Sb2Te(0001)/SrCaGe(001) / ML-r2SCAN+rVV10 (remark: this method failed a lab check) / W_sep 0.98 J/m²
BaF2(111)/WC(11-20), lattice match 2 / ML-r2SCAN+rVV10 (remark: this method failed a lab check) / W_sep 1.16 J/m²
P42/mnm SnO2(100) on Cmc21 Sr2Ta2O7(010) / ML-r2SCAN+rVV10 (remark: this method failed a lab check) / W_sep 0.51 J/m²
Mg(10-10)/Dy2O3(110) / ML-r2SCAN+rVV10 (remark: this method failed a lab check) / W_sep 1.15 J/m²
InAs(110)/BaSe(100), lattice match 2 / ML-r2SCAN+rVV10 (remark: this method failed a lab check) / W_sep 0.35 J/m²
Mo2B(001)/NbAu2(10-10) / ML-r2SCAN+rVV10 (remark: this method failed a lab check) / W_sep 5.34 J/m²
Rh(111)/Ni3Sn4(100) / ML-r2SCAN+rVV10 (remark: this method failed a lab check) / W_sep 3.50 J/m²
Pm-3m MgAg(110) on Pm-3m LaPb3(111) / ML-r2SCAN+rVV10 (remark: this method failed a lab check) / W_sep 1.40 J/m²
Cm InGa3N4(010) [wurtzite (11-20)] on F-43m ZnS(100) / ML-r2SCAN+rVV10 (remark: this method failed a lab check) / W_sep 1.49 J/m²
Ca3SiO(001)/AlN(10-10) / ML-r2SCAN+rVV10 (remark: this method failed a lab check) / W_sep 1.42 J/m²
TiRu(110)/BaCu2S2(100) / ML-r2SCAN+rVV10 (remark: this method failed a lab check) / W_sep 2.85 J/m²
BAs(110)/TaON(100) / ML-r2SCAN+rVV10 (remark: this method failed a lab check) / W_sep 1.43 J/m²
Cu(111)/Lu2O3(110) / ML-r2SCAN+rVV10 (remark: this method failed a lab check) / W_sep 1.17 J/m²
Pt(100)/LaYO3(100) / ML-r2SCAN+rVV10 (remark: this method failed a lab check) / W_sep 1.94 J/m²
MoB2(10-14)/Ba2ZrO4(001) / ML-r2SCAN+rVV10 (remark: this method failed a lab check) / W_sep 1.22 J/m²
P-4m2 InGaSb2(100) [zincblende (110)] on P-4m2 InGaP2(001) [zincblende (100)] / ML-r2SCAN+rVV10 (remark: this method failed a lab check) / W_sep 0.81 J/m²
P-3m1 MgBr2(0001) on Fm-3m Ar(111) / ML-r2SCAN+rVV10 (remark: this method failed a lab check) / W_sep 0.12 J/m²
Im-3m Fe(100) on Ibam Ba2ZnAs2(010) / ML-r2SCAN+rVV10 (remark: this method failed a lab check) / W_sep 1.05 J/m²
R-3m Ba2NF(01-12) on F-43m InP(110), fit 3 / ML-r2SCAN+rVV10 (remark: this method failed a lab check) / W_sep 0.75 J/m²
P-4m2 InGaSb2(100) [zincblende (110)] on P4132 Ta3Al2C(100) / ML-r2SCAN+rVV10 (remark: this method failed a lab check) / W_sep 2.10 J/m²
Pca21 HfO2(100) on Fddd BaAu2P4(001) / ML-r2SCAN+rVV10 (remark: this method failed a lab check) / W_sep 0.88 J/m²
I41/amd Sn(100) on I4/mcm TlInSe2(110) / ML-r2SCAN+rVV10 (remark: this method failed a lab check) / W_sep 0.35 J/m²
I4/mmm K2HgO2(110) on P63/mmc MoSe2(0001) / ML-r2SCAN+rVV10 (remark: this method failed a lab check) / W_sep 0.31 J/m²
HfSiO4(100)/SrAs(10-10) / ML-r2SCAN+rVV10 (remark: this method failed a lab check) / W_sep 1.30 J/m²